## tetragonal BaCrGe6Ru3 [P-4m2]
ML-r2SCAN results
best-axis ρλ: 32 ×10⁻¹⁶ Ω m²

## orthorhombic La3Co4Ge4 [Immm]
ML-r2SCAN results
best-axis ρλ: 23 ×10⁻¹⁶ Ω m²

## orthorhombic Sr2CaAl2Ge2 [Immm]
ML-r2SCAN results
best-axis ρλ: 25 ×10⁻¹⁶ Ω m²

## hexagonal Ta3TeS3 [P6_3/m]
ML-r2SCAN results
best-axis ρλ: 18 ×10⁻¹⁶ Ω m²